At the ML-r²SCAN+rVV10 with HSE06 band edges level, the tetragonal AlInP2 (001) [zincblende (100)]/trigonal CaCd2Sb2 (10-11) interface shows a valence offset (film less substrate) of -1.01 eV.
At the ML-r²SCAN+rVV10 with HSE06 band edges level, F-43m SiC(110) on I-43d Sc4C3(100) shows a valence offset (film less substrate) of -1.54 eV.
According to ML-r²SCAN+rVV10 with HSE06 band edges, the β-BeO2H2 (011)/cubic Lu2O3 (110) interface has a valence offset (film less substrate) of -1.51 eV.
At the ML-r²SCAN+rVV10 with HSE06 band edges level, P3121 GeO2(01-11) on I-42d CuInS2(110) shows a valence offset (film less substrate) of -3.05 eV.
At the ML-r²SCAN+rVV10 with HSE06 band edges level, Fm-3m NdN(100) on R-3m B6As(10-11) (remark: 4f levels left out) shows a valence offset (film less substrate) of 1.78 eV.
According to ML-r²SCAN+rVV10 with HSE06 band edges, R-3m RbDyO2(0001) on I4/mmm XeF2(110) (remark: 4f levels left out) has a valence offset (film less substrate) of 2.43 eV.
At the ML-r²SCAN+rVV10 with HSE06 band edges level, the tetragonal CaO2 (001)/trigonal HfSe2 (0001) interface shows a valence offset (film less substrate) of -0.65 eV.
At the ML-r²SCAN+rVV10 with HSE06 band edges level, Cmcm BaZnOS(001) on P-3m1 BaMg2P2(0001) shows a valence offset (film less substrate) of -0.69 eV.
At the ML-r²SCAN+rVV10 with HSE06 band edges level, the monoclinic LaNbO4 (010)/cubic Si (110) interface shows a valence offset (film less substrate) of -3.98 eV.
At the ML-r²SCAN+rVV10 with HSE06 band edges level, the tetragonal Ba4Sb2O (001)/cubic GaP (110) interface shows a valence offset (film less substrate) of 0.92 eV.
According to ML-r²SCAN+rVV10 with HSE06 band edges, F-43m InP(100) on Pn-3m SiC2N4(110) has a valence offset (film less substrate) of 1.62 eV.
According to ML-r²SCAN+rVV10 with HSE06 band edges, the cubic ScF3 (110)/monoclinic InGa3N4 (010) [wurtzite (11-20)] interface has a valence offset (film less substrate) of -4.25 eV.
At the ML-r²SCAN+rVV10 with HSE06 band edges level, the rhombohedral KHoS2 (0001)/chalcopyrite-type CuPN2 (110) interface (remark: 4f levels left out) shows a valence offset (film less substrate) of 1.25 eV.
According to ML-r²SCAN+rVV10 with HSE06 band edges, the trigonal CaMg2As2 (0001)/hexagonal WSe2 (0001) interface has a valence offset (film less substrate) of 1.05 eV.
According to ML-r²SCAN+rVV10 with HSE06 band edges, the hexagonal MnTe (10-10)/zircon-type CaCrO4 (110) interface, coincidence cell 3 has a valence offset (film less substrate) of 3.19 eV.
According to ML-r²SCAN+rVV10 with HSE06 band edges, the cubic LiBr (100)/rhombohedral TiNb3O6 (10-11) interface has a valence offset (film less substrate) of -2.00 eV.